# Learned estimates of DFT results for real and hypothetical materials (not calculations)

Sc2TaFe9 (P-3m1) / ML-r2SCAN meta-GGA / reflectance (550 nm) 58 %
Ca<sub>2</sub>La<sub>6</sub>AlIn<sub>3</sub>Pt<sub>8</sub> (P4/mbm) / ML-r2SCAN meta-GGA / reflectance (550 nm) 48 %
PdPtCuRh (Pmmm) / ML-r2SCAN meta-GGA / reflectance (550 nm) 72 %
Mg<sub>3</sub>Ge<sub>2</sub> (P4<sub>3</sub>2<sub>1</sub>2) / ML-r2SCAN meta-GGA / reflectance (550 nm) 64 %
Sb2SiSe4 (R-3m) / ML-r2SCAN meta-GGA / reflectance (550 nm) 61 %
YAg<sub>2</sub>Sn<sub>2</sub> (P4/nmm) / ML-r2SCAN meta-GGA / reflectance (550 nm) 57 %
NbFe<sub>2</sub>Mo<sub>8</sub>N<sub>5</sub> (R-3m) / ML-r2SCAN meta-GGA / reflectance (550 nm) 57 %
Ca<sub>8</sub>Zn<sub>4</sub>In<sub>3</sub>Sn<sub>9</sub> (P4/mnc) / ML-r2SCAN meta-GGA / reflectance (550 nm) 59 %
Pd<sub>4</sub>In<sub>3</sub>Sb<sub>5</sub> (P-1) / ML-r2SCAN meta-GGA / reflectance (550 nm) 64 %
TiIr<sub>9</sub>Si<sub>2</sub> (P4/mmm) / ML-r2SCAN meta-GGA / reflectance (550 nm) 58 %
Y3Pd2In9 (Immm) / ML-r2SCAN meta-GGA / reflectance (550 nm) 58 %
Y<sub>3</sub>Zr<sub>2</sub>Ti<sub>2</sub>Al<sub>3</sub>W<sub>2</sub> (Amm2) / ML-r2SCAN meta-GGA / reflectance (550 nm) 54 %
La<sub>3</sub>Y<sub>3</sub>Cu<sub>6</sub>Ag<sub>2</sub>Bi<sub>4</sub>O<sub>12</sub> (P4mm) / ML-r2SCAN meta-GGA / reflectance (550 nm) 25 %
LaRh<sub>2</sub>AsB (P4/nmm) / ML-r2SCAN meta-GGA / reflectance (550 nm) 45 %
VIrGa (P-62m) / ML-r2SCAN meta-GGA / reflectance (550 nm) 59 %
BaCaAlAg (F-43m) / ML-r2SCAN meta-GGA / reflectance (550 nm) 49 %
Y<sub>2</sub>Al<sub>2</sub>SnP (Amm2) / ML-r2SCAN meta-GGA / reflectance (550 nm) 50 %
Sr2Sc3AuAl4 (P-4m2) / ML-r2SCAN meta-GGA / reflectance (550 nm) 53 %
TiKSn<sub>4</sub> (P2/m) / ML-r2SCAN+rVV10 / reflectance (550 nm) 53 %
Sr<sub>2</sub>Mg<sub>15</sub>In<sub>2</sub> (R-3m) / ML-r2SCAN meta-GGA / reflectance (550 nm) 80 %
Nb2V9Zn4SnPt2 (Cmmm) / ML-r2SCAN meta-GGA / reflectance (550 nm) 57 %
TaNb<sub>2</sub>Se<sub>2</sub>S<sub>4</sub> (P3m1) / ML-r2SCAN+rVV10 / reflectance (550 nm) 31 %
IrRuGe (F-43m) / ML-r2SCAN meta-GGA / reflectance (550 nm) 57 %
Hf4GaSi (P4/mcc) / ML-r2SCAN meta-GGA / reflectance (550 nm) 46 %